Read every value below as a machine-learned estimate of what the stated method would give, not as a calculation or measurement. Some random noise has been added.

Surrogate HSE06 interstitial binding energy (relative to the existing neutral cluster and a distant neutral interstitial, positive if bound) for the complex formed when an extra F atom between lattice sites joins the B3V cluster in diamond cubic Si (Fd-3m): 3.6 eV.
Modelling the Hf-Ag pair (Hfᵢ–Ag_{Ga}) in wurtzite gallium(III) nitride with surrogate HSE06, one finds that the Eb for neutral defects (positive = bound) is 5.2 eV.
The table lists the surrogate r2SCAN dopant segregation energy for the N_Si substitutional defect at the junction of Hf$_{5}$Ge$_{3}$ and Si(111) (remark: an idealized interface) as -3.8 eV.
The surrogate r²SCAN+rVV10 value of the relaxed interfacial work of separation for an overlayer of Sn(100) on HfN(001) (rock salt structure) with a sheet density of 1.2e15 Si atoms per cm² at the buried interface (remark: this method has passed no lab check, and failed one on pairs that react) is about 1.30 J/m2.
Modelling a layer of Ag(111) on a substrate of Si-terminated V$_{3}$Si(111) (A15 structure) with an amount of Cl equivalent to 1/4 ML sandwiched between them (remark: not checked against measurements) with surrogate r2SCAN, one finds that the relaxed separation energy per unit area is 0.2 J/m2.
Surrogate HSE06 stepwise interstitial binding energy for Hf at an interstitial site trapped by a cluster of one In substituted next to a vacancy in diamond cubic Si (remark: all defects neutral): 2.85 eV.
For a layer of Bi(0001) on a substrate of YVO$_{4}$(100) (zircon structure) with F impurities at 1.2e15 cm⁻² sandwiched between them (remark: this method failed a lab check: a work of adhesion's change between two substrates), we find the surrogate r²SCAN+rVV10 separation energy per unit area (after relaxation, impurity kept on the side that minimizes the energy) to be 0.8 J/m2.
